Estimates, from a fitted model

For each compound: ML-estimated lattice parameter a [ångströms]; ML-estimated shear modulus [GPa]; ML-estimated linear thermal expansivity [10⁻⁶/K]
YIO [P4/nmm] is 3.96, 23.5, 18.1
ScSPt2 [Fm-3m] is 5.67, 41.2, 11.5
Gd0.79Pr0.21VO4 [I41/amd] is 7.3, 44.8, 4.5
Ni7Sb8Ru9 [Fm-3m] is 6.00, 67, 11.1
CaHIO [P63mc] is 4.12, 13.4, 20.0
SnHfSe [P4/nmm] is 3.85, 62, 11.1
Os2V2Sr2As4S [I4/mmm] is 4.33, 44.9, 12.2
SmTl5Fe2C12O24 [Pn-3] is 12.5, 13.8, 15.6
AgSmO [P63/mmc] is 4.23, 41.2, 14.7
KAl3ZnH12 [R3] is 7.7, 9.1, 24.6
CuPd5Sb3 [P63/mcm] is 8.3, 31.7, 14.9
Mo2LiP3O12 [R-3c] is 8.8, 43.9, 8.9
ZnAg2As2 [I4/mmm] is 4.94, 21.6, 19.0
CrCl [P63/mmc] is 3.80, 16.0, 20.7
Li13As4I3N10 [Fm-3m] is 8.5, 33.0, 21.8
Pr4CdCo [F-43m] is 14.4, 17.6, 14.2
CoInY3S7 [P63] is 9.8, 30.5, 11.0
Mn42.39In7.61Co5Ni45 [Fm-3m] is 5.94, 60, 13.8
Fe3Ti2As3 [P-6m2] is 4.54, 72, 12.9
W2VCsO8 [P-3m1] is 6.21, 21.5, 12.4
Zn3O4 [Pm-3n] is 7.5, 47.6, 9.1
Co1.27Nd0.73O3 [R-3c] is 7.8, 76, 9.2
Al0.53Ga0.47CuTe2 [I-42d] is 6.05, 25.0, 9.1
I2MoO4 [Fd-3m] is 10.1, 14.1, 24.2
Ni3CaGe4O12 [Im-3] is 7.4, 106, 9.2
NiSO3 [R-3c] is 6.7, 52, 13.6
Te0.4PdBi0.6 [P63/mmc] is 4.88, 22.6, 15.4
S0.418Ni1.672Mn1.01Ge0.9 [Fm-3m] is 8.0, 49.9, 13.9
CdCe5Sb [P4/mmm] is 5.91, 21.3, 13.4
Sr2MnIrO6 [I4/mcm] is 5.43, 52, 9.9
MoRu2Sb [Fm-3m] is 5.93, 90, 9.0
KCa2H7Ru [P63/mmc] is 6.9, 28.9, 19.6